Surrogate-model predictions

{"compound": "monoclinic HfO2", "space_group": "P21/c, monoclinic", "system": "Al_Hf-Cd_Hf associate", "method": "ML-HSE", "Eb (Al_Hf⁰ + Cd_Hf⁰ → (Al_Hf–Cd_Hf)⁰, isolated defects minus complex) [eV]": 1.25}
{"compound": "diamond-cubic Ge", "space_group": "Fd-3m, cubic", "system": "Ga_Ge-Sb_Ge associate", "method": "estimated HSE", "Eb (Ga_Ge⁻ + Sb_Ge⁺ → (Ga_Ge–Sb_Ge)⁰, isolated defects minus complex) [eV]": 0.44}
{"compound": "tetragonal O2Zr", "system": "hafnium hopping between interstitial positions, charge state +4", "method": "surrogate HSE", "migration barrier [eV]": 2.73}
{"compound": "c-BN", "system": "Re_B-Y_B associate", "method": "ML-HSE", "Eb (EF at the VBM, isolated defects minus complex) [eV]": 0.08}
{"compound": "diamond cubic Si", "space_group": "Fd-3m, cubic", "system": "As_Si-Ge_Si associate", "method": "ML-predicted HSE", "Eb (As_Si⁺ + Ge_Si⁰ → (As_Si–Ge_Si)⁺, isolated defects minus complex) [eV]": -0.01}
{"compound": "alpha-Al2O3", "space_group": "R-3c", "system": "Zr on Al's site next to interstitial vanadium (V, which isn't a vacancy)", "method": "estimated HSE", "remark": "shallow levels aren't counted", "transition level ε(0/−) measured from the VBM [eV]": 6.99}
{"compound": "bixbyite In2O3", "system": "zirconium hopping between interstitial positions, charge state +2", "method": "ML-r²SCAN", "migration barrier [eV]": 1.79}
{"compound": "4H-SiC", "space_group": "P63mc", "system": "C on Si's site next to Zn on C's site", "method": "surrogate HSE", "Eb (neutral pair from neutral constituents, isolated defects minus complex) [eV]": 2.11}
{"compound": "wurtzite OZn", "space_group": "P63mc, hexagonal", "system": "S_O-Be_i associate", "method": "ML-predicted HSE", "Eb (S_O⁰ + Be_i²⁺ → (S_O–Be_i)²⁺, isolated defects minus complex) [eV]": 0.01}
{"compound": "wurtzite GaN", "space_group": "P63mc", "system": "Cl on N's site next to Y on Ga's site", "method": "estimated HSE", "Eb (Cl_N²⁺ + Y_Ga⁰ → (Cl_N–Y_Ga)²⁺, isolated defects minus complex) [eV]": 0.13}
{"compound": "rhombohedral AlLaO3", "space_group": "R-3c, rhombohedral", "system": "Ga_La-Zn_La associate", "method": "estimated HSE", "remark": "shallow levels aren't counted", "transition level ε(3−/4−) measured from the VBM [eV]": 5.32}
{"compound": "β-Ga2O3", "system": "Ca_Ga-Nb_Ga associate", "method": "ML-estimated HSE", "remark": "shallow levels aren't counted", "transition level ε(2+/+) measured from the VBM [eV]": 0.19}
{"compound": "zircon-type HfO4Si", "system": "tantalum hopping between interstitial positions, charge state +1", "method": "surrogate r²SCAN", "migration barrier [eV]": 1.01}
{"compound": "α-quartz O2Si", "space_group": "P3221, trigonal", "system": "P_Si-Te_O associate", "method": "ML-HSE", "Eb (P_Si⁺ + Te_O²⁺ → (P_Si–Te_O)³⁺, isolated defects minus complex) [eV]": -1.33}
{"compound": "2H-MoS2", "space_group": "P63/mmc", "system": "Re on Mo's site next to W on Mo's site", "method": "ML-estimated HSE", "Eb (Re_Mo⁰ + W_Mo⁰ → (Re_Mo–W_Mo)⁰, isolated defects minus complex) [eV]": -0.17}
{"compound": "cubic Y2O3", "space_group": "Ia-3", "system": "interstitial Co next to interstitial O", "method": "ML-estimated HSE", "remark": "shallow levels aren't counted", "transition level ε(+/0) measured from the VBM [eV]": 1.61}